Surrogate-model predictions (not first-principles results).

ML-r2SCAN+rVV10 with HSE06 band edges gives a Li(100) contact to SiC(110) [F-43m] (remark: this method failed a lab check) a Schottky barrier Φ_p of 1.53 eV.

ML-r2SCAN+rVV10 with HSE06 band edges gives a Pt2Si(112) contact to Ca3SiO(100) (remark: this method failed a lab check) a Schottky barrier Φ_p of -0.19 eV.

ML-r2SCAN+rVV10 with HSE06 band edges gives an Ag(111) contact to AgAlS2(110) (remark: this method failed a lab check) a Schottky barrier Φ_p of 1.80 eV.

ML-r2SCAN+rVV10 with HSE06 band edges predicts that a Sc3InN(100) contact to Ba2ZrS4(001) (remark: this method failed a lab check) has a Schottky barrier Φ_p of 2.39 eV.

ML-r2SCAN+rVV10 with HSE06 band edges predicts that a LaMg(100) contact to Rb2Te(111) (remark: this method failed a lab check) has a Schottky barrier Φ_p of 2.64 eV.

ML-r2SCAN+rVV10 with HSE06 band edges gives Pm-3m ZrRh3(110) on F-43m ScNiBi(110) (remark: this method failed a lab check) a Schottky barrier Φ_p of -0.13 eV.

ML-r2SCAN+rVV10 with HSE06 band edges gives Pm-3m ZrRh3(111) on P-62m CaAgAs(10-10) (remark: this method failed a lab check) a Schottky barrier Φ_p of 0.03 eV.

ML-r2SCAN+rVV10 with HSE06 band edges gives P42/mnm TaO2(100) on R-3c Al2O3(01-12), fit 2 (remark: this method failed a lab check) a Schottky barrier Φ_p of 4.75 eV.

ML-r2SCAN+rVV10 with HSE06 band edges predicts that a NdZn(100) contact to RbLuO2(0001) (remark: this method failed a lab check; 4f levels left out) has a Schottky barrier Φ_p of 0.72 eV.

ML-r2SCAN+rVV10 with HSE06 band edges predicts that a V3Sn(100) contact to PtAs2(100) (remark: this method failed a lab check) has a Schottky barrier Φ_p of 0.38 eV.

ML-r2SCAN+rVV10 with HSE06 band edges gives P63/mmc AuSn(10-11) on Pbam PbZrO3(001) (remark: this method failed a lab check) a Schottky barrier Φ_p of 2.60 eV.

ML-r2SCAN+rVV10 with HSE06 band edges predicts that a CoSi(100) contact to Cu2SiS3(010) (remark: this method failed a lab check) has a Schottky barrier Φ_p of 0.90 eV.